tetragonal KBa6O12 (#87) | ML-r2SCAN | bulk modulus K 61 GPa
rhombohedral CdScHf2N4 (#166) | ML-PBEsol | bulk modulus K 196 GPa
monoclinic CsKB2Te2O2 (#8) | ML-r2SCAN+rVV10 | bulk modulus K 16.9 GPa
tetragonal Zn2CdO4 (#88) | ML-r2SCAN+U | bulk modulus K 138 GPa
monoclinic WCoGe (#15) | ML-r2SCAN | bulk modulus K 254 GPa
monoclinic Ta4TiTc2C2 (#12) | ML-r2SCAN | bulk modulus K 250 GPa
hexagonal Hf2N3Pt (#194) | ML-r2SCAN | bulk modulus K 243 GPa
orthorhombic Fr2TiF5 (#47) | ML-r2SCAN+U | bulk modulus K 28.8 GPa
tetragonal Sr4Si8Ni4AgPd3 (#129) | ML-LDA | bulk modulus K 110 GPa
Rh2ZnMn (P4/mmm) | ML-r2SCAN | bulk modulus K 190 GPa
monoclinic Y2OsO6 (#13) | ML-r2SCAN+U | bulk modulus K 153 GPa
trigonal CaSnIrO6 (#163) | ML-r2SCAN | bulk modulus K 107 GPa
tetragonal Ti10CoSb5 (#97) | ML-r2SCAN | bulk modulus K 124 GPa
monoclinic Ni3W2O9 (#11) | ML-r2SCAN | bulk modulus K 81 GPa
cubic SbNi5 (#216) | ML-r2SCAN | bulk modulus K 186 GPa
tetragonal Sr3Np2O7 (#139) | ML-r2SCAN | bulk modulus K 121 GPa
cubic Ti21Zn2CuAs6 (#225) | ML-r2SCAN | bulk modulus K 133 GPa
orthorhombic CeNiSi (#62) | ML-r2SCAN | bulk modulus K 92 GPa
orthorhombic CaVAl (#74) | ML-r2SCAN | bulk modulus K 58 GPa
tetragonal Sn9Zn (#123) | ML-r2SCAN | bulk modulus K 47.3 GPa
rhombohedral Sr2PtCu (#160) | ML-r2SCAN | bulk modulus K 29.3 GPa
triclinic V2Ag5PtO9 (#1) | ML-r2SCAN | bulk modulus K 82 GPa
Tb4MgAs4Te (I-4) | ML-r2SCAN | bulk modulus K 72 GPa
tetragonal Zr6AlFeIr2Pt2 (#122) | ML-r2SCAN | bulk modulus K 161 GPa
monoclinic Y5LuZn2InAu (#3) | ML-PBEsol | bulk modulus K 67 GPa
monoclinic Ni7CdO8 (#12) | ML-r2SCAN | bulk modulus K 203 GPa
BaPd4Ga4 (I4/m) | ML-r2SCAN | bulk modulus K 92 GPa
orthorhombic Ta2Ru5Si (#55) | ML-r2SCAN | bulk modulus K 294 GPa
monoclinic Ba8AlN2 (#12) | ML-r2SCAN+rVV10 | bulk modulus K 10.6 GPa
Cu4Ti3CoSe8 (P1) | ML-r2SCAN | bulk modulus K 70 GPa
YCu2Al5 (Immm) | ML-r2SCAN | bulk modulus K 101 GPa
trigonal SrScAgAuSe4 (#156) | ML-r2SCAN+rVV10 | bulk modulus K 58 GPa